Properties predicted by machine learning for real and hypothetical materials (not calculations):

formula; symmetry; case; method; remark; result
CuAu₂SiS₄; I-42m; -; ML-r²SCAN+rVV10; -; energy of formation -0.3 eV per atom
AgHg₂GaSe₄; Fddd; -; ML-r²SCAN+rVV10; without LO-TO splitting; top optical phonon 250 cm⁻¹
a-Nb₀.₇Si₀.₃O₂.₃₅ gate dielectric on monolayer WSe₂; -; -; ML-r²SCAN with hybrid band edges; "a learned potential made the glass; this method failed a lab check"; electron barrier -0.3 eV
W₂Cu₉Ga₃; P-3m1; -; ML-r²SCAN; -; energy of formation 0.1 eV per atom
ordered Mg₀.₁₂₅Zn₀.₈₇₅Se; F-43m; F_Se, growth conditions most conducive to defect formation; ML-r²SCAN with HSE06 band edges; further charges may be stable; formation energy with Fermi level in mid gap 1.5 eV
junction between Ga₀.₁₈₇₅In₀.₈₁₂₅As and AlSb₀.₁₂₅As₀.₈₇₅ grown on GaAs(001); -; -; ML-HSE06 + spin-orbit coupling; this method failed a lab check; electron barrier from the first layer into the second 0.7 eV
TaB/InP (110) Schottky contact; -; -; ML-r²SCAN; -; interface energy 1.7 J/m²
junction between K₀.₅Ag₀.₅Ta₀.₅Nb₀.₅O₃ and NaSbO₃ grown on Ca₀.₅Pb₀.₅Zr₀.₅Ge₀.₅O₃(001); -; -; an ML model of a dielectric-dependent hybrid + spin-orbit coupling; this method failed a lab check; hole barrier from the first layer into the second 1.0 eV
hexagonal MoC (10-11)/rhombohedral CuInO₂ (11-20); -; -; ML-r²SCAN+rVV10 with HSE06 band edges; this method failed a lab check; electron barrier 0.3 eV
monolayer MoSi2N4 on Cu(111); -; -; ML-r²SCAN+rVV10; -; unrelaxed work of separation 0.4 J/m²
Al0.8125Ga0.1875As0.25Sb0.75/AlAs0.3125Sb0.6875 on InAs(001); -; -; ML-HSE06 + spin-orbit coupling; this method failed a lab check; hole barrier from the first layer into the second 0.1 eV
C₁₁H₁₂N₄O₇S; P1; -; ML-r²SCAN; -; hole mass 10 m_e
monolayer WSe₂/RuO₂ (110) interface; -; -; ML-r²SCAN+rVV10; -; unrelaxed work of separation 0.4 J/m²
Hf/AlAs (001) Schottky contact; -; -; ML-r²SCAN; -; interface energy 0.0 J/m²
ZnMn₂UO₆(11-23); R3; from the bulk band edges; ML-r²SCAN+U; -; ionization potential 5.4 eV
rhodium diphosphide(110); Pmmn; -; ML-r²SCAN; -; surface energy 1.3 J/m²
junction between Ge₀.₅₃₁₂₅Si₀.₄₆₈₇₅ and Ge₀.₉₀₆₂₅Si₀.₀₉₃₇₅ grown on GaAs(001); -; -; ML-HSE06 + spin-orbit coupling; this method failed a lab check; hole barrier from the first layer into the second -0.3 eV
Y₂IrPd₃Ge₄(203); P4mm; -; ML-r²SCAN; -; surface energy 1.2 J/m²
Ga3Hg3As4IrS7; P2/c; neutral As vacancy, As-rich; ML-r²SCAN; -; defect formation energy 2.0 eV
LaSn₃/GaAs (100) Schottky contact; -; -; ML-r²SCAN; -; interface energy 0.0 J/m²
Ba₄SbBr₅; Immm; -; ML-r²SCAN+rVV10; -; estimated band gap 1.5 eV
Y3Sc4SiP9; Pmma; -; ML-r²SCAN; -; shear modulus 61 GPa
amorphous Sc51Hf49 oxide; -; -; ML-r²SCAN+rVV10; a learned potential made the glass; Young's modulus 144 GPa
V (110)/B-type pentoxide-type Ta₂O₅ (100); -; -; ML-r²SCAN+rVV10 with HSE06 band edges; -; electron barrier 0.8 eV
wurtz-stannite Ag₂CdGeS₄; -; W_Ge; ML-DD-RSH-CAM; further charges may be stable; transition level above valence band (+1/0) 1.5 eV
BaSc₆O₁₂; C2/m; -; ML-r²SCAN+U; -; energy of formation -3.3 eV per atom
Rb₃In(IO₃)₆; P-1; -; ML-r²SCAN; -; electronic permittivity by r2SCAN 3.5
Ca3PdGa10O20; C2/m; Ga and Pd on each other's sites, charge: 0; ML-r²SCAN; -; energy to exchange two nearby atoms 0.4 eV
Bi₂BeTiO₆; I4mm; -; ML-HSE; -; estimated band gap 3.0 eV
LiLaNi2Ge2; Pmc21; -; ML-r²SCAN; -; shear modulus 41 GPa
glassy Ta–Hf–Al–O (11.6 at.% Ta, 10.9 at.% Hf, 10.6 at.% Al and 66.8 at.% O); -; -; ML-r²SCAN+rVV10; a learned potential made the glass; formation energy -3.3 eV/atom
glassy Zr–Hf–La–O–N (27.3 at.% Zr, 4.8 at.% Hf, 2.4 at.% La, 60.2 at.% O and 5.2 at.% N); -; -; ML-r²SCAN with HSE06's shift; "a learned potential made the glass; this method failed a lab check"; estimated Tauc gap 4.1 eV